Machine-learning estimates, not calculations

At the estimated hybrid DFT (HSE06) level, the Cl–Fe complex (Cl_{N}–Fe_{i}) in wurtzite AlN [P6_3mc] shows a binding energy of the complex for (Cl_{N}–Fe_{i}) (q = +3) from Cl_{N} (q = +2) + Fe_{i} (q = +1) (> 0 is attractive) of -1.31 eV.